Predictions of a model fitted to DFT

formula  space group  case  functional  remark  result
rhombohedral MgMnTe₂  R3̄m, #166  T = 300 K  ML-r2SCAN+rVV10  -  isotopically pure κ_ph 2.22 W/mK
amorphous C28N29Zr25H18 at 2.897 g/cm³  -  -  ML-r2SCAN+rVV10  a learned potential made the glass  formation energy per atom -0.57 eV per atom
AlAs₁₋ₓPₓ (x = 0.625)/InₓGa₁₋ₓAs (x = 0.5) heterostructure on a (001) GaAs substrate  -  -  ML-HSE06 + spin-orbit coupling  this method failed a lab check  conduction-band edge of the second layer above that of the first layer -0.17 eV
amorphous Hf0.8Ga0.2O1.9 on Si  -  -  ML-r2SCAN with hybrid band edges  a learned potential made the glass; this method failed a lab check  conduction-band edge of the insulator above that of the semiconductor 1.33 eV
orthorhombic CsMgGaF₆  Imma, #74  -  ML-r2SCAN+rVV10  -  average lattice thermal conductivity κ_L at room temperature without isotope scattering (Boltzmann transport equation, r2SCAN) 1.95 W/mK
Cu₂CdSnS₄(001) [I4̄2m]/AgIn₅Se₈(001) [P4̄2m] interface  -  -  ML-r2SCAN+rVV10 with HSE06 band edges  -  valence-band edge of the film above that of the substrate 0.71 eV
amorphous Al₂O₃-SiO₂-La₂O₃ (41.3 mol% SiO₂ and 6.3 mol% La₂O₃, balance Al₂O₃)  -  -  ML-r2SCAN meta-GGA  a learned potential made the glass  formation energy per atom -3.13 eV per atom
amorphous Si₀.₄₇Ta₀.₄₂Al₀.₁₁O₁.₀₈N₀.₇₂  -  -  ML-r2SCAN meta-GGA  a learned potential made the glass  formation energy per atom -2.10 eV per atom